ML estimates for possibly hypothetical materials (not calculations)

When BiZnF7 in Pmma is calculated with ML-r2SCAN+rVV10 shifted to the HSE06 gap, the refractive index in the long-wavelength limit is 1.59. We ran ML-r2SCAN+rVV10 shifted to the HSE06 gap on ScMgTlCl6 in P-31c and found that its refractive index in the long-wavelength limit is 1.8. When Si14H18I4O2 in P-1 is calculated with ML-r2SCAN+rVV10 shifted to the HSE06 gap, the refractive index in the long-wavelength limit is 2.1. We ran ML-r2SCAN+U shifted to the HSE06 gap on FrMgGaF6 in Imma and found that its refractive index in the long-wavelength limit is 1.46.